Properties predicted by machine learning for possibly hypothetical materials (not simulated directly)

We ran ML-r²SCAN+rVV10 with HSE06 band edges on monolayer MoS2 on Mo(110) (remark: this method failed a lab check) and found that its ΦBn is 0.75 eV.
When a pair of Ti_W and W_Ti antisite defects in TiW₄C₅ in P4₁, tetragonal (charge: 0) is calculated with ML-r2SCAN meta-GGA, the E_f (close antisite pair) is -0.07 eV.
When amorphous As₁₈S₄₂Sb₂₃Se₁₇ is calculated with an ML model of a learned potential, the mass density (ρ) is 4.01 g/cc.
We ran ML-r²SCAN+rVV10 with HSE06 band edges on Mo(110) on MgCO3(10−14) (calcite structure) and found that its ΦBn is 2.32 eV.
We ran ML-r2SCAN meta-GGA on the (150) surface of ZrAsBi2 in Cmcm and found that its E_vac − EF is 4.11 eV.
When ScI₃(012) in P2₁/c, monoclinic (from the bulk band edges) is calculated with ML-HSE06 hybrid DFT, the ionisation energy is 6.82 eV.
When Ga₄CoN₅(001) in P4̄m2, tetragonal is calculated with ML-r2SCAN meta-GGA, the E_vac − EF is 5.27 eV.
We ran ML-r²SCAN with HSE06's shift on amorphous Si₀.₅₅In₀.₂₈B₀.₁₇O₁.₇₇₅ (remark: a learned potential made the glass; this method failed a lab check) and found that its predicted optical band gap (Tauc) is 4.38 eV.
We ran an ML model of an optimally tuned hybrid with spin-orbit coupling on Na₃TaSe₄ in P4̄3m, cubic and found that its predicted E_gap is 4.75 eV.
When the point defect N_O in Cu₂GaAlO₄ in P3̄m1, trigonal is calculated with ML-DD-RSH-CAM (remark: further charges may be stable), the (0/-) charge transition level above the VBM is 1.55 eV.
When the Na₂HgO₂(001)/BaNb₇O₉(001) interface is calculated with ML-r²SCAN+rVV10 (remark: this method failed a lab check), the separation work is 1.42 J m-2.
We ran ML-r²SCAN+rVV10 on (NO₂)AlF₄ in Cmmm, orthorhombic and found that its predicted E_gap is 3.54 eV.
We ran ML-r²SCAN+rVV10 on Tb₂Mg₅Be₂Cd₄Se₁₄ in P2₁/c, monoclinic and found that its effective mass of a hole (m*h) is 1.15 m0.
When the (101) surface of LuScPd in I4122 is calculated with ML-r2SCAN meta-GGA, the E_vac − EF is 3.24 eV.
We ran ML-r2SCAN meta-GGA on SrRe5O8 in P21/c and found that its mean κ_lat at 300 K with no phonon–isotope scattering (r2SCAN phonon BTE) is 5.1 W/m-K.
When the point defect Hᵢ in GeSe₂ in I4̄2d, tetragonal (under the most favorable growth conditions for the defect) is calculated with ML-r²SCAN+rVV10 with HSE06 band edges (remark: further charges may be stable), the formation energy ΔEf with the Fermi level at the center of the bandgap is 1.48 eV.
We ran ML-r²SCAN+rVV10 on Al3B3Sb2Te4Se2 in P1 and found that its mean κ_lat at 300 K with no phonon–isotope scattering (r2SCAN phonon BTE) is 12.8 W/m-K.
We ran ML-r2SCAN meta-GGA on NbTh₁₄P in P4/mmm, tetragonal and found that its unscreened plasma frequency is 4.18 eV.
We ran ML-r2SCAN meta-GGA on Na6CeO5 in Pbam (at 300 K) and found that its κL (isotopically pure) is 2.91 W/m-K.
When Sb₂SeTe₂ in R3̄m, rhombohedral is calculated with ML-r²SCAN and r²SCAN+rVV10, the static dielectric constant is 162.
When Au₂MgS₄(100) in Fd3̄m, cubic is calculated with ML-r2SCAN meta-GGA, the ionisation energy is 5.87 eV.
We ran ML-PBEsol+U on xenotime-type GdAsO₄ (remark: without LO-TO splitting) and found that its ω_max(Γ) is 875 cm⁻¹.
We ran ML-r2SCAN meta-GGA on CaMgCo₂Cu₂ in Imm2, orthorhombic and found that its compression modulus is 89 GPa.
We ran ML-r2SCAN meta-GGA on CrPt₉Sn₂ in P4/mmm, tetragonal and found that its compression modulus is 227 GPa.
We ran ML-r²SCAN+rVV10 with HSE06 band edges on a film of Cr(110) on CaO(110) (rock salt structure) and found that its ΦBn is 1.52 eV.
When CsK3Co4O8 in P63/m is calculated with ML-evGW0, the predicted E_gap is 3.05 eV.
We ran ML-r2SCAN meta-GGA on B₂MoO₆ in I4̄2m, tetragonal and found that its static dielectric constant is 6.14.
When GaAs/Al0.25Ga0.75As0.1875P0.8125 on ZnSe(001) is calculated with ML-HSE06 + spin-orbit coupling (remark: this method failed a lab check), the VBO (first layer − the second layer) is 0.40 eV.
We ran an ML model of a dielectric-dependent hybrid + spin-orbit coupling on the Sr₀.₅Pb₀.₅Zr₀.₂₅Ti₀.₇₅O₃/PbSnO₃ interface on SrHf₀.₂₅Ti₀.₇₅O₃(001) (remark: this method failed a lab check) and found that its VBO (first layer − the second layer) is 0.37 eV.
When monolayer SnSe/Pt(111) is calculated with ML-r²SCAN+rVV10 with HSE06 band edges (remark: this method failed a lab check), the ΦBn is 0.87 eV.
When Na₂FeSeO₄F₃(100) in P1̄, triclinic is calculated with ML-r2SCAN meta-GGA, the ionisation energy is 6.89 eV.
When Nb₂Zn₄CrGa₅Rh₄ in R3, rhombohedral is calculated with ML-r2SCAN meta-GGA, the E_form is -0.40 eV/atom.